The following values are all machine-learning estimates of the named functional's results, rather than calculations or measurements. Some random noise has been added.

When carbon substituting for Si placed at the TiCu2Al-on-Si(111) interface (remark: an idealized interface) is treated with ML-estimated r²SCAN, the dopant segregation energy (positive if the dopant prefers the semiconductor interior to every interface site) is -0.84 eV.
As for the H$_\text{i}$–Bi$_\text{Cd}$ center in cadmium telluride CdTe, the pair binding energy (energy released on pairing) for neutral defects with ML-estimated HSE comes out at about 1.5 eV.
If you need the relaxed adhesion energy (work per area to split the interface, minimized over which surface keeps the impurity) for Rh(001) on LaAlO3(10-10) with a sheet density of 1.1e15 titanium atoms per cm² where the two meet (remark: this method failed a lab check: a work of adhesion's change between two substrates), ML-estimated r2SCAN+rVV10 gives 2.8 J/m2.
Next is the Ti_i defect at the buried interface of TiPt3-covered Si(111) (remark: an idealized interface), where ML-estimated r²SCAN puts the interfacial segregation energy at -2.35 eV.
Within ML-estimated HSE, the Eb (neutral defects, positive if bound) for the N_{Si}–Pd_{i} pair in zinc-blende Si0.5Ge0.5 (F-43m, ordered arrangement of the alloy atoms) comes to 0.97 eV.
Method: ML-estimated r²SCAN; property: solute segregation energy (energy with the dopant at its preferred interface site less that with it in the semiconductor); structure: a single oxygen interstitial at the interface of Si(001) with an overlayer of a-SnO2 (remark: an idealized interface; a learned potential made the glass); value: -0.99 eV.
For the segregation energy per dopant atom of the aluminum-on-Si substitution at the interface that Si(110) forms with HfGe2 (C49) (remark: an idealized interface), ML-estimated r²SCAN yields about -1.22 eV.
The predicted binding energy (positive if they attract) (between neutral defects) for a pair made of a Hf interstitial defect and a Co interstitial defect (Hf_i–Co_i) in Cu2O (copper(I) oxide) (Pn-3m), using ML-estimated HSE, is 1.1 eV.
